| Compound | Theory | Remark | Ideal work of separation [J m⁻²] |
|---|---|---|---|
| silver gallium sulfide (101) [I-42d] with a pentaniobium trisilicide (110) [I4/mcm] overlayer | ML-r2SCAN+rVV10 | this method failed a lab check | 2.57 |
| tungsten diselenide (0001) [P63/mmc] with a niobium arsenide (103) [I41md] overlayer | ML-r2SCAN+rVV10 | this method failed a lab check | 0.37 |